Properties predicted by machine learning for real and hypothetical materials (not first-principles results).

Within ML-r2SCAN+rVV10, Fr2KSb (P2) is found to have a G-modulus of 5.1 GPa.